Output of a DFT surrogate for known or invented materials (not simulated directly)

- amorphous Si20.7Mg12.8Zr4.1O62.4: ML-r²SCAN with HSE06's shift (remark: a learned potential made the glass; this method failed a lab check) estimated Tauc gap 5.83 eV
- amorphous Mg31Nb62Se7: ML-r²SCAN with HSE06's shift (remark: a learned potential made the glass; this method failed a lab check) estimated Tauc gap 2.55 eV
- amorphous Si18.7B9.2Ta4.9Li2.5O64.7: ML-r²SCAN with HSE06's shift (remark: a learned potential made the glass; this method failed a lab check) estimated Tauc gap 5.51 eV
- amorphous Sb27Ge7Se54Te12: ML-r²SCAN with HSE06's shift (remark: a learned potential made the glass; this method failed a lab check) estimated Tauc gap 1.27 eV
- amorphous Mg81La19 oxide: ML-r²SCAN with HSE06's shift (remark: a learned potential made the glass; this method failed a lab check) estimated Tauc gap 4.84 eV
- amorphous germanium-tellurium-selenium (36 at.% Ge, 54 at.% Te and 10 at.% Se): ML-r²SCAN with HSE06's shift (remark: a learned potential made the glass; this method failed a lab check) estimated Tauc gap 0.53 eV
- amorphous tungsten-germanium-selenium-sulfur (17 at.% W, 3 at.% Ge, 56 at.% Se and 24 at.% S): ML-r²SCAN with HSE06's shift (remark: a learned potential made the glass; this method failed a lab check) estimated Tauc gap 1.65 eV
- 91Al2O3·9Nb2O5 glass: ML-r²SCAN with HSE06's shift (remark: a learned potential made the glass; this method failed a lab check) estimated Tauc gap 4.53 eV
- amorphous silicon-selenium-sulfur (37 at.% Si, 43 at.% Se and 20 at.% S): ML-r²SCAN with HSE06's shift (remark: a learned potential made the glass; this method failed a lab check) estimated Tauc gap 2.66 eV
- amorphous Si17.4P14.8O59.6N8.1: ML-r²SCAN with HSE06's shift (remark: a learned potential made the glass; this method failed a lab check) estimated Tauc gap 6.52 eV
- amorphous Ta51Pb25Ti24 oxide: ML-r²SCAN with HSE06's shift (remark: a learned potential made the glass; this method failed a lab check) estimated Tauc gap 4.07 eV
- amorphous Al47Si46Hf7 oxide: ML-r²SCAN with HSE06's shift (remark: a learned potential made the glass; this method failed a lab check) estimated Tauc gap 6.27 eV
- amorphous Ni87Nb13 oxide: ML-r²SCAN with HSE06's shift (remark: a learned potential made the glass; this method failed a lab check) estimated Tauc gap 3.96 eV
- amorphous phosphorus-tellurium (52 at.% P and 48 at.% Te): ML-r²SCAN with HSE06's shift (remark: a learned potential made the glass; this method failed a lab check) estimated Tauc gap 0.58 eV
- amorphous La26.3In8.8W4.8O47N13.2: ML-r²SCAN with HSE06's shift (remark: a learned potential made the glass; this method failed a lab check) estimated Tauc gap 3.22 eV
- amorphous scandium-germanium-selenium (43 at.% Sc, 9 at.% Ge and 48 at.% Se): ML-r²SCAN with HSE06's shift (remark: a learned potential made the glass; this method failed a lab check) estimated Tauc gap 2.18 eV